Surrogate-model predictions

zirconium carbide (100) grown on chromium aluminum carbide (0001) was studied in ML-r2SCAN+rVV10, where its work of separation equals 3.75 J/m².

I4/mmm NbPd3(101) on Pnma BeAl2O4(100) was studied in ML-r2SCAN+rVV10 (remark: this method failed a lab check: work of separation), where its work of separation equals 2.93 J/m².

Within ML-r2SCAN+rVV10, zinc(0001) deposited on B-type pentoxide-type niobium pentoxide (100) (remark: this method failed a lab check: a work of adhesion's change between two substrates) is found to have a work of separation of 0.55 J/m².

Within ML-r2SCAN+rVV10, cobalt disilicide (111) grown on silicon ditelluride (10-10) is found to have a work of separation of 1.34 J/m².

Within ML-r2SCAN+rVV10, Ir2Si(001) grown on silver zinc tin sulfide (103) (remark: this method failed a lab check: work of separation) is found to have a work of separation of 2.12 J/m².

cubic cadmium sulfide (110) grown on copper aluminum ditelluride (110) was studied in ML-r2SCAN+rVV10, where its work of separation equals 1.13 J/m².

hafnium digermanide (021) grown on Zr5Al3C(10-10) was studied in ML-r2SCAN+rVV10, where its work of separation equals 2.78 J/m².

Within ML-r2SCAN+rVV10, sodium(110) deposited on B-terminated aluminium diboride-type scandium diboride (0001) (remark: this method has passed no lab check, and failed one on pairs that react) is found to have a work of separation of 2.29 J/m².

Within ML-r2SCAN+rVV10, P-6m2 NbN(10-10) on Fm-3m BaSe(100) (remark: this method failed a lab check: work of separation) is found to have a work of separation of 0.73 J/m².

Mg(0001) on BaO(110) (rock salt structure) was studied in ML-r2SCAN+rVV10 (remark: this method failed a lab check: a work of adhesion's change between two substrates), where its work of separation equals 1.07 J/m².

Within ML-r2SCAN+rVV10, Pnma MoGe2(001) on P63/mmc Hf2S(10-12) is found to have a work of separation of 3.97 J/m².

I41md NbAs(001) on Immm LiC(011) was studied in ML-r2SCAN+rVV10 (remark: this method failed a lab check: work of separation), where its work of separation equals 2.14 J/m².

scandium(0001) deposited on rock salt-type potassium chloride (110) was studied in ML-r2SCAN+rVV10 (remark: this method failed a lab check: a work of adhesion's change between two substrates), where its work of separation equals 0.72 J/m².

Within ML-r2SCAN+rVV10, TiW(111) [bcc (111)] grown on LaCuO3(01-12) is found to have a work of separation of 8.18 J/m².

V3Sn(100) grown on calcium telluride (100) was studied in ML-r2SCAN+rVV10 (remark: this method failed a lab check: work of separation), where its work of separation equals 0.89 J/m².

Pm-3m Fe4N(111) on Fm-3m VH2(111) was studied in ML-r2SCAN+rVV10, where its work of separation equals 3.77 J/m².